Calculated results with some random noise added

Task: estimate the approximate hybrid DFT (HSE06) result for Ti on Hf's site next to Y on Hf's site in HfO2 (space group Pca21).
Answer: binding energy E$_b$ for neutral defects (positive means attraction) 0.7 eV

Task: estimate the approximate hybrid DFT (HSE06) result for a nearest-neighbor $\mathrm{H_{i}}$–$\mathrm{H_{i}}$ pair in 4H-silicon carbide.
Answer: (2+/0) thermodynamic transition level above the valence band edge 1.32 eV